Estimated by a model fitted to DFT

Task: estimate the ML-r2SCAN+rVV10 result for a film of orthorhombic ZrGe2(021) on hexagonal TlInS2(10-12) (remark: this method failed a lab check: work of separation).
Answer: ideal work of separation 0.9 J/m^2

Task: estimate the ML-r2SCAN+rVV10 result for Im-3m Na(110) on P6/mmm AlB2(10-12).
Answer: ideal work of separation 1.5 J/m^2

Task: estimate the ML-r2SCAN+rVV10 result for a film of orthorhombic Cr3C2(001) on half-Heusler LiAlSi(110) (remark: this method failed a lab check: work of separation).
Answer: ideal work of separation 2.8 J/m^2

Task: estimate the ML-r2SCAN+rVV10 result for a film of CrB-type NiB(110) on tetragonal Pd4Se(100).
Answer: ideal work of separation 3.6 J/m^2

Q: What does ML-r2SCAN+rVV10 give for Pbam Y4C5(110) on I-42d CdSnP2(110) (remark: this method failed a lab check: work of separation)?
A: The ideal work of separation is 1.7 J/m^2.

Q: What does ML-r2SCAN+rVV10 give for C2/m Pt3Si(110) on R-3 ZnPtF6(01-12) (remark: this method failed a lab check: work of separation)?
A: The ideal work of separation is 1 J/m^2.

Task: estimate the ML-r2SCAN+rVV10 result for a film of tetragonal Hf2Si(211) on tetragonal TaP(001).
Answer: ideal work of separation 4.3 J/m^2

Task: estimate the ML-r2SCAN+rVV10 result for a film of tetragonal Zr2Si(101) on tetragonal WSi2(101).
Answer: ideal work of separation 3.7 J/m^2

Task: estimate the ML-r2SCAN+rVV10 result for I4/mcm Ta5Si3(211) on Pm-3m YbHg(110).
Answer: ideal work of separation 2.3 J/m^2

Task: estimate the ML-r2SCAN+rVV10 result for a film of orthorhombic YGe(001) on hexagonal SrAgP(10-10) (remark: this method failed a lab check: work of separation).
Answer: ideal work of separation 1.2 J/m^2

Q: What does ML-r2SCAN+rVV10 give for a film of cubic Fe4N(111) on bcc Nb(111)?
A: The ideal work of separation is 4.4 J/m^2.

Task: estimate the ML-r2SCAN+rVV10 result for a film of L10 MnPt(110) on monoclinic Hf2Te(001).
Answer: ideal work of separation 2.1 J/m^2

Q: What does ML-r2SCAN+rVV10 give for R-3c Ni3C(11-23) on P4/mmm PdHg(101)?
A: The ideal work of separation is 2.8 J/m^2.

Q: What does ML-r2SCAN+rVV10 give for Ni(001) on Sc-ended ScB2(0001) (aluminium diboride structure) (remark: this method has passed no lab check, and failed one on pairs that react)?
A: The ideal work of separation is 4.5 J/m^2.

Q: What does ML-r2SCAN+rVV10 give for a film of cubic BaMoO3(100) on orthorhombic SrCaSi(001) (remark: this method failed a lab check: work of separation)?
A: The ideal work of separation is 2.3 J/m^2.

Task: estimate the ML-r2SCAN+rVV10 result for Hf(0001) on YVO4(110) (zircon structure) (remark: this method failed a lab check: a work of adhesion's change between two substrates).
Answer: ideal work of separation 2.6 J/m^2

Q: What does ML-r2SCAN+rVV10 give for a film of bcc K(100) on B2 TiTc(100)?
A: The ideal work of separation is 1.1 J/m^2.

Task: estimate the ML-r2SCAN+rVV10 result for a film of fcc Cu(100) on columbite MgNb2O6(110) (remark: this method failed a lab check: work of separation).
Answer: ideal work of separation 1.1 J/m^2

Task: estimate the ML-r2SCAN+rVV10 result for a film of cubic AcH2(110) on C15 YNi2(110).
Answer: ideal work of separation 2 J/m^2

Q: What does ML-r2SCAN+rVV10 give for Ca(001)/TiAl-terminated Ti3AlC(001) (remark: this method has passed no lab check, and failed one on pairs that react)?
A: The ideal work of separation is 1.5 J/m^2.

Q: What does ML-r2SCAN+rVV10 give for a film of fcc Co(100) on trigonal SrGeTeO6(11-20) (remark: this method failed a lab check: work of separation)?
A: The ideal work of separation is 2.2 J/m^2.

Task: estimate the ML-r2SCAN+rVV10 result for a film of rhombohedral PdCoO2(0001) on tetragonal NbPd3(001).
Answer: ideal work of separation 5.6 J/m^2

Task: estimate the ML-r2SCAN+rVV10 result for a film of cubic V3Sn(111) on orthorhombic Mo2C(101).
Answer: ideal work of separation 5.3 J/m^2

Q: What does ML-r2SCAN+rVV10 give for P63/mmc Mg(0001) on Pnma FeB(110)?
A: The ideal work of separation is 1.8 J/m^2.

Task: estimate the ML-r2SCAN+rVV10 result for a film of anti-Ruddlesden–Popper Ca4Bi2O(001) on tetragonal BaTe2(112).
Answer: ideal work of separation 0.5 J/m^2

Q: What does ML-r2SCAN+rVV10 give for a film of tetragonal BaNb4O6(001) on trigonal Li2CeP2(0001) (remark: this method failed a lab check: work of separation)?
A: The ideal work of separation is 1.1 J/m^2.

Q: What does ML-r2SCAN+rVV10 give for Im-3m Li(111) on F-43m NiMnSb(111)?
A: The ideal work of separation is 1.9 J/m^2.

Task: estimate the ML-r2SCAN+rVV10 result for a film of bcc Li(111) on tetragonal PdHg(110).
Answer: ideal work of separation 2 J/m^2

Q: What does ML-r2SCAN+rVV10 give for a film of TiSi2(111) (Fddd) on tetragonal TaAs(001)?
A: The ideal work of separation is 3.9 J/m^2.

Q: What does ML-r2SCAN+rVV10 give for Pm-3m CoGa(110) on Pm-3m BaZrO3(110) (remark: this method failed a lab check: work of separation)?
A: The ideal work of separation is 1.3 J/m^2.

Task: estimate the ML-r2SCAN+rVV10 result for a film of rhombohedral Al4C3(0001) on rhombohedral MgAl2Se4(0001).
Answer: ideal work of separation 0.3 J/m^2

Q: What does ML-r2SCAN+rVV10 give for a film of NaCl-type ThGe(100) on tetragonal AgLaOS(102) (remark: this method failed a lab check: work of separation)?
A: The ideal work of separation is 1.2 J/m^2.